This document contains no calculations or measurements, only machine-learned estimates of what each named method would give. Some random noise has been added.

In ML-estimated HSE06, the binding energy (energy released when two neutral defects form a neutral pair) associated with interstitial Al immediately neighbouring an interstitial Mo atom in 3C-SiC is 1.43 eV.
For the nearest-neighbour pair of F at an interstitial site and substitutional Fe on the Ge site in SiGe, ordered as zinc blende (the real alloy is random), ML-estimated HSE06 gives the binding energy (separated minus paired, all defects neutral) as 1.0 eV.
System: an interface holding a sheet density of 1.1e15 H atoms per cm² between Ta(110) and N-ended Ta2N(-12-11) (ε-Fe2N structure) (remark: this method has passed no lab check, and failed one on pairs that react); functional: ML-estimated r2SCAN+rVV10; work of separation (relaxed, with the impurity staying on whichever surface gives the lower energy): about 3.3 J/m2.
For a system consisting of Sc on the W sublattice adjacent to one Li atom in an interstitial position in WSe2 (P63/mmc), the ML-estimated HSE06 binding energy (drop in energy from two distant neutral defects to one neutral pair) is 1.5 eV.
With ML-estimated r2SCAN, the energy of segregation (dopant at the optimal interface site minus dopant in the semiconductor) for Zn at an interstitial site at the boundary between SiGe(001) and a film of Ni3Ge (remark: an idealized interface) is about -2.0 eV.
ML-estimated r2SCAN+rVV10 | tetragonal zirconia-type ZrO2(001) coated with Ni(111), with C at a coverage of 2/3 ML at the boundary (remark: this method failed a lab check: a work of adhesion's change between two substrates) | film-substrate work of separation (including relaxation, with the impurity remaining on the surface where it is more stable) | 0.33 J/m2
If ML-estimated r2SCAN+rVV10 is used for Cu(111) in contact with Ti-ended Mn5Si3-type Ti5Si3(10-11) across an interface containing 2.5e14 atoms/cm² of Mn (remark: this method has passed no lab check, and failed one on pairs that react), the resulting work of separation is 3.4 J/m2.
Next is the nearest-neighbour pair of vanadium at an interstitial site and W at a site normally held by Hf in HfO2 (Pca21), where ML-estimated HSE06 puts the association energy (energy released on pairing, with all species neutral) at about 4.6 eV.
Within the ML-estimated HSE06 approximation, the binding energy (neutral pair relative to its separate neutral parts, positive if bound) for the Pt-on-Cu substitution and the Si-on-O substitution on neighbouring sites in Cu2O takes the value about 1.5 eV.
What does ML-estimated r2SCAN give for the solute segregation energy (energy with the dopant at its preferred interface site less that with it in the semiconductor) of the ErS/Si(111) heterointerface hosting a single Mn interstitial (remark: an idealized interface)? about -0.5 eV.
The segregation energy (minimum dopant energy over interface sites minus its energy within the semiconductor) obtained with ML-estimated r2SCAN for In on the Si sublattice at the interface of Ni3Ge on Si(111) (remark: an idealized interface) is -1.4 eV.
For amorphous Al2Hf2O7 on Si(001) with Ga at a site normally held by Si at the interface (remark: an idealized interface; a learned potential made the glass), ML-estimated r2SCAN gives the energy of segregation (dopant at the optimal interface site minus dopant in the semiconductor) as 0.05 eV.
For substitutional Cl on the As site and Br occupying one As site on neighbouring sites in zinc-blende BAs, ML-estimated HSE06 gives the neutral-state binding energy as 0.86 eV.
